Surrogate-model predictions for possibly hypothetical materials

## AgLiCdSiTe4 (I-4), (105) face, from the bulk band edges
ML-HSE06 results
electron affinity χ: 3.91 eV

## Li4Fe2O5 (P2_1/c), (10-2) face, from the bulk band edges
ML-r²SCAN+U results
electron affinity χ: 2.56 eV

## Bi3AsTe3 (P2_1/m), (101) face, from the bulk band edges
ML-r²SCAN+rVV10 results
electron affinity χ: 4.50 eV

## Rb3Sb (Fm-3m), (110) surface, from the bulk band edges
ML-HSE06 results
electron affinity χ: 1.47 eV

## Sr3PbBr6Cl2 (P3), (0001) surface, from the bulk band edges
ML-r²SCAN+rVV10 results
electron affinity χ: 2.97 eV

## malayaite (CaSnSiO5), (100) face, from the bulk band edges
ML-HSE06 results
electron affinity χ: 2.64 eV

## NaGaF4 (Pnma), (001) surface, from the bulk band edges
ML-r2SCAN results
electron affinity χ: 3.44 eV

## Zn3CdTe4 (I-42m), (101) face, from the bulk band edges
ML-r²SCAN+rVV10 results
electron affinity χ: 3.88 eV